{"compound": "a-Al0.39Hf0.34Mg0.27O1.53", "method": "ML-r²SCAN", "remark": "a learned potential made the glass", "εs": 12.8}
{"compound": "amorphous Zr59B25Y16 oxynitride with 50% N", "method": "ML-r²SCAN", "remark": "a learned potential made the glass", "εs": 22.7}
{"compound": "amorphous aluminum lanthanum boron oxynitride (Al0.66La0.3B0.04O0.644N0.571)", "method": "ML-r²SCAN", "remark": "a learned potential made the glass", "εs": 15.6}
{"compound": "amorphous Al39Mo23Mg21B17 oxide", "method": "ML-r²SCAN", "remark": "a learned potential made the glass", "εs": 9.0}
{"compound": "amorphous tantalum boron calcium oxynitride (Ta0.8B0.13Ca0.07O0.541N1.149)", "method": "ML-r²SCAN", "remark": "a learned potential made the glass", "εs": 23.6}
{"compound": "a-Si0.47Li0.45Al0.08O1.28", "method": "ML-r²SCAN", "remark": "a learned potential made the glass", "εs": 6.09}
{"compound": "amorphous aluminum hafnium oxynitride (Al0.57Hf0.43O0.736N0.653)", "method": "ML-r²SCAN", "remark": "a learned potential made the glass", "εs": 15.7}
{"compound": "a-Sn0.35Nb0.32Zn0.33O1.83", "method": "ML-r²SCAN", "remark": "a learned potential made the glass", "εs": 17.2}
{"compound": "a-Hf0.56Sr0.39Y0.05O1.59", "method": "ML-r²SCAN", "remark": "a learned potential made the glass", "εs": 15.7}
{"compound": "a-Sr0.32Ti0.31Mg0.29Hf0.08O1.39", "method": "ML-r²SCAN", "remark": "a learned potential made the glass", "εs": 14.9}
{"compound": "amorphous aluminum silicon oxynitride (Al0.97Si0.03O1.361N0.102)", "method": "ML-r²SCAN", "remark": "a learned potential made the glass", "εs": 8.6}
{"compound": "amorphous silicon potassium oxynitride (Si0.72K0.28O0.602N0.652)", "method": "ML-r²SCAN", "remark": "a learned potential made the glass", "εs": 7.41}